Formula, Symmetry, Case, Functional, Remark, Result
GaAs0.375P0.25Sb0.375/Si on Si(001), -, -, ML-HSE06 with spin–orbit coupling, this method failed a lab check, valence band discontinuity ΔE_v (positive if higher in GaAs0.375P0.25Sb0.375) 0.9 eV
amorphous Ti (2.834 g/cc), -, -, ML-r2SCAN+rVV10, a learned potential made the glass, ΔE_f 0.2 eV atom⁻¹
BaZn4Bi12(100), Im-3, -, ML-DFT-r2SCAN, -, specific surface energy 0.3 J/m²
amorphous Ta0.44Ga0.29Al0.27O1.94, -, -, an ML model of a learned potential, -, density 5.4 g/cm³
Tc5CN2, C2/m, -, ML-DFT-r2SCAN, -, estimated E_g 0.0 eV
In3AsS3(11-20), R3m, -, ML-DFT-r2SCAN, -, valence band maximum below the vacuum level 5.8 eV
V15RuP64, C2, -, ML-DFT-HSE06, -, estimated E_g 0.6 eV
amorphous In0.46Ga0.3Mg0.18Zn0.06O1.38, -, -, ML-r2SCAN+rVV10, a learned potential made the glass, ΔE_f -2.0 eV atom⁻¹
La, P6_3/mmc, isolated Bi impurity, ML-DFT-r2SCAN, -, solution enthalpy referenced to the pure solute element -2.1 eV
Cu3Se2O9, P-1, -, ML-r2SCAN and PBEsol+U, -, ion-clamped dielectric constant 4.6
gallium(II) sulfide monolayer on a PdBi2 electrode, -, -, ML-r2SCAN+rVV10 with HSE06 band edges, this method failed a lab check, φ_Bn 0.4 eV
CsKIn8Ni6, Cm, -, ML-r2SCAN+rVV10, -, shear modulus G 22 GPa